At the ML-r2SCAN level, Sc4Bi (Pbcm) shows an electronic density of states at the Fermi level N(EF) of 0.71 per eV per atom.
According to ML-r2SCAN, HfTa(VO4)3 (R3c) has an electron effective mass in the ab plane of 1.64 m0.
At the ML-r2SCAN level, Ti3FeIn2C2 (P3m1) shows an imaginary permittivity ε″ at 633 nm of 19.6.
According to ML-r2SCAN, BaPtZn (Pnma) has a cell volume per atom of 24.5 Å^3/atom.
At the ML-r²SCAN+rVV10 level, Fr2NaSb (P6_322) shows a Young's modulus of 17.1 GPa.
At the ML-r2SCAN level, NaAu3Ge (Pa-3) shows a L* (CIELAB colour) of 82.9.
According to ML-r²SCAN+rVV10, MoO3 (100)/LiOH (001) has a minimum atom–atom distance between film and substrate of 2.03 Å.
According to ML-r²SCAN+rVV10 with HSE06 band edges, O_Se in ordered TiTe0.25Se1.75 (I-4) (under the most favorable growth conditions for the defect) (remark: further charges may be stable) has a formation energy in the 0 charge state with the Fermi level at the valence band maximum of 0.79 eV.
According to ML-r²SCAN+U+rVV10 shifted to the HSE06 gap, Ti3SBr7 (P3m1) has a 589 nm refractive index of 2.45.
According to ML-r²SCAN+rVV10 shifted to the HSE06 gap, Ca4ZrAs4 (P4_2/nmc) has a refractive index at 589 nm (E ⊥ c) of 3.71.
According to ML-r²SCAN+rVV10, Re6Te12Mo6PtAu (P4/mmm) has a bandwidth of hyperbolic dispersion of 0.001 eV.
According to ML-r2SCAN, NiZn7 (P3m1) has a reflectance at 650 nm of 61.0 %.
At the ML-r2SCAN level, OTi2Ir8 (C2/m) shows an unscreened Drude ħω_p of 3.30 eV.
At the ML-r2SCAN level, Cd4AuIn3 (P4/mmm) shows a Poisson's ratio of 0.429.
At the ML-r²SCAN+U shifted to the HSE06 gap level, Ca3Cu8O11 (Ama2) shows a 589 nm refractive index of 2.50.
According to ML-r2SCAN, Zn3GeMo2O11 (P-1) has a predicted rate of change of the minimum vertical gap with the natural logarithm of volume of 1.63 eV.